Surrogate-model predictions

* Zr(0001) on V2C(110) (ζ-Fe2N structure): ML-r2SCAN+rVV10 (remark: this method has passed no lab check, and failed one on pairs that react) work of separation 4.3 J/m²
* cubic LaZn(110) covered by α-Ta(110): ML-r2SCAN+rVV10 work of separation 2.9 J/m²
* trigonal La2O2S(0001) covered by tetragonal AgYTe2(101): ML-r2SCAN+rVV10 work of separation 0.7 J/m²
* Si-ended CoSi(111) with a TiN(001) overlayer: ML-r2SCAN+rVV10 (remark: this method has passed no lab check, and failed one on pairs that react) work of separation 1.9 J/m²
* perovskite YCrO3(110) covered by orthorhombic BaI2(001): ML-r2SCAN+rVV10 work of separation 0.8 J/m²
* rhombohedral BiAlO3(11-20) covered by TiO2(100) [P42/mnm]: ML-r2SCAN+rVV10 work of separation 2.3 J/m²
* rhombohedral RbDyO2(10-14) covered by monoclinic BiO2(111): ML-r2SCAN+rVV10 work of separation 1.6 J/m²
* cubic Th3P4(110) covered by cubic NbRuSb(110): ML-r2SCAN+rVV10 work of separation 2.3 J/m²
* cubic NiMnSb(100) covered by monoclinic NbSb2(20-1): ML-r2SCAN+rVV10 work of separation 2.2 J/m²
* F-43m InP(100) on P63mc InN(10-10): ML-r2SCAN+rVV10 work of separation 1.6 J/m²
* P6/mmm YSi2(10-10) on Cmcm TiSi2(010): ML-r2SCAN+rVV10 work of separation 2.6 J/m²
* P42/mnm TaO2(100) on P63mc InN(10-10): ML-r2SCAN+rVV10 (remark: this method failed a lab check: work of separation) work of separation 1.7 J/m²
* orthorhombic Ru5Si3(110) covered by cubic PtSn2(110): ML-r2SCAN+rVV10 work of separation 2.7 J/m²
* Fm-3m ZrO2(111) on Fm-3m ThO2(111): ML-r2SCAN+rVV10 work of separation 1.1 J/m²
* LaScO3(100) with a La(111) overlayer: ML-r2SCAN+rVV10 (remark: this method failed a lab check: a work of adhesion's change between two substrates) work of separation 1.6 J/m²
* tetragonal Ba2PbO4(112) covered by fcc Co(100): ML-r2SCAN+rVV10 (remark: this method failed a lab check: work of separation) work of separation 2.1 J/m²